Estimated by a model fitted to DFT

Formula	Functional	Remark	Separation work [J m⁻²]
CoPt(001) on an AlB2-type yttrium disilicide (101̄1) substrate	ML-predicted r2SCAN+rVV10	-	3.9
Pnma Ni2Si(101) on Cmcm TlI(010)	ML-predicted r2SCAN+rVV10	this method failed a lab check: work of separation	0.9